A fitted model's guesses for real and hypothetical materials (not calculations):

Calculations on In0.125Ga0.875As/Al0.9375Ga0.0625As on AlSb(110) with ML-HSE06 + SOC (remark: this method failed a lab check) yield a CBO (second layer − the first layer) of 0.81 eV.
Calculations on the junction between InP and In₀.₂₅Al₀.₇₅As₀.₆₂₅Sb₀.₃₇₅ on a (110) AlAs₀.₄₃₇₅Sb₀.₅₆₂₅ substrate with ML-HSE06 + SOC (remark: this method failed a lab check) yield a CBO (second layer − the first layer) of 0.74 eV.
Calculations on the junction between Zn₀.₁₂₅Cd₀.₁₈₇₅Mg₀.₆₈₇₅Te and CdₓMg₁₋ₓTe (x = 0.25) on a (001) HgTe substrate with ML-HSE06 + SOC (remark: this method failed a lab check) yield a CBO (second layer − the first layer) of 0.01 eV.
With ML-HSE06 + SOC, we obtain for the junction between AlSb and CdSe₁₋ₓTeₓ (x = 0.3125) on a (001) InAs substrate (remark: this method failed a lab check) a CBO (second layer − the first layer) of -1.13 eV.
Calculations on the junction between Si₁₋ₓGeₓ (x = 0.21875) and AlAs₁₋ₓPₓ (x = 0.125) on a (001) Si₀.₆₂₅Ge₀.₃₇₅ substrate with ML-HSE06 + SOC (remark: this method failed a lab check) yield a CBO (second layer − the first layer) of 0.20 eV.
Calculations on the junction between Si₁₋ₓGeₓ (x = 0.78125) and Si₁₋ₓGeₓ (x = 0.75) on a (001) Si₀.₀₆₂₅Ge₀.₉₃₇₅ substrate with ML-HSE06 + SOC (remark: this method failed a lab check) yield a CBO (second layer − the first layer) of -0.04 eV.
Calculations on the junction between InAs₁₋ₓSbₓ (x = 0.25) and InAs₀.₁₂₅P₀.₅₆₂₅Sb₀.₃₁₂₅ on a (001) AlSb substrate with ML-HSE06 + SOC (remark: this method failed a lab check) yield a CBO (second layer − the first layer) of 0.28 eV.
Calculations on the junction between Cd₀.₂₅Mg₀.₇₅S₀.₃₇₅Se₀.₃₁₂₅Te₀.₃₁₂₅ and InAs on a (001) GaSb substrate with ML-HSE06 + SOC (remark: this method failed a lab check) yield a CBO (second layer − the first layer) of -1.15 eV.
With ML-HSE06 + SOC, we obtain for the junction between GaP₁₋ₓSbₓ (x = 0.625) and InₓGa₁₋ₓAs (x = 0.375) on a (001) GaAs substrate (remark: this method failed a lab check) a CBO (second layer − the first layer) of -0.59 eV.
With ML-HSE06 + SOC, we obtain for the junction between AlSb and In₀.₀₆₂₅Al₀.₉₃₇₅As₀.₅₆₂₅Sb₀.₄₃₇₅ on a (001) In₀.₇₅Al₀.₂₅As substrate (remark: this method failed a lab check) a CBO (second layer − the first layer) of -0.14 eV.
Calculations on the junction between In₀.₅₆₂₅Al₀.₀₆₂₅Ga₀.₃₇₅As and Al₀.₆₂₅Ga₀.₃₇₅As₀.₃₇₅Sb₀.₆₂₅ on a (001) In₀.₁₂₅Ga₀.₈₇₅As substrate with ML-HSE06 + SOC (remark: this method failed a lab check) yield a CBO (second layer − the first layer) of 0.67 eV.
Calculations on the junction between ZnO and AlₓGa₁₋ₓN (x = 0.3125) on a (0001) AlN substrate with ML-HSE06 + SOC (remark: this method failed a lab check) yield a CBO (second layer − the first layer) of 0.81 eV.
With ML-HSE06 + SOC, we obtain for the junction between Si₁₋ₓGeₓ (x = 0.25) and ZnS₁₋ₓTeₓ (x = 0.375) on a (001) Si substrate (remark: this method failed a lab check) a CBO (second layer − the first layer) of 0.33 eV.
With ML-HSE06 + SOC, we obtain for the junction between InₓGa₁₋ₓAs (x = 0.9375) and Al₀.₅Ga₀.₅As₀.₂₅Sb₀.₇₅ on a (001) InP substrate (remark: this method failed a lab check) a CBO (second layer − the first layer) of 1.17 eV.
Calculations on the junction between Al₀.₆₂₅Ga₀.₃₇₅P₀.₃₇₅Sb₀.₆₂₅ and In₀.₉₃₇₅Ga₀.₀₆₂₅As₀.₁₂₅P₀.₈₇₅ on a (110) InP substrate with ML-HSE06 + SOC (remark: this method failed a lab check) yield a CBO (second layer − the first layer) of -0.64 eV.
Calculations on the junction between Ge and AlAs₁₋ₓSbₓ (x = 0.1875) on a (110) In₀.₈₁₂₅Ga₀.₁₈₇₅P substrate with ML-HSE06 + SOC (remark: this method failed a lab check) yield a CBO (second layer − the first layer) of 0.46 eV.